In place of calculations or measurements, all entries below give a machine-learned model's estimate of what the named method would yield. Some random noise has been added.

ML-estimated HSE06 | the Sn3V cluster in diamond-cubic Ge (Fd-3m) | vacancy-dopant cluster binding energy (amount by which the neutral cluster lies below all its isolated neutral parts) | about 1.4 eV
Checked the ML-estimated HSE06 E_b (neutral pair from neutral constituents, positive = bound) for a complex of the Ge vacancy and Si-site O (V_Ge–O_Si) in zinc-blende Si₀.₅Ge₀.₅ (an ordered alloy) and got 1.9 eV.
Entry for diamond-cubic germanium (Fd-3m, no. 227) containing the Ni interstitial attached to a complex of one vacancy and two Ga on adjoining lattice sites: ML-estimated HSE06 interstitial binding energy (relative to the existing neutral cluster and a distant neutral interstitial, positive if bound) = 2.9 eV.
We consider the La–Re complex (La_Si–Re_Si) in diamond cubic Si (Fd-3m), for which the ML-estimated HSE06 pairing energy for neutral defects (positive if bound) is 2.9 eV.
For a system consisting of the vacancy-dopant cluster Ga2As2V in diamond-cubic Ge, the ML-estimated HSE06 total complex binding energy (summed formation energies of the neutral constituents minus that of the neutral cluster) is about 3.9 eV.
The value we adopt for the ML-estimated HSE06 interstitial-to-cluster binding energy of Ge containing a single Ag interstitial attached to a vacancy whose nearest neighbours include two P (remark: all defects neutral) is 4.0 eV.
Applied to Ag on Si's site next to interstitial Mn in zinc-blende SiGe (F-43m, an ordered alloy), ML-estimated HSE06 gives the association energy (neutral pair from neutral constituents, energy cost of separating the pair) as 1.7 eV.
Q: What is the ML-estimated HSE06 interstitial-to-cluster binding energy for the defect in diamond-cubic Ge (Fd-3m, no. 227) made by adding a single Nb interstitial to a complex of one vacancy and four Sb on adjoining lattice sites (remark: all defects neutral)? A: 1.74 eV.
Note that the ML-estimated HSE06 binding energy (neutral pair from neutral constituents, positive means attraction) for a pair made of boron at an interstitial site and a substitutional chlorine dopant in diamond-cubic germanium is about 3.6 eV.
The ML-estimated HSE06 value of the capture energy (drop in energy on adding one neutral interstitial to the neutral cluster) for Pd at an interstitial site trapped by the Be4V cluster in Ge is 2.59 eV.
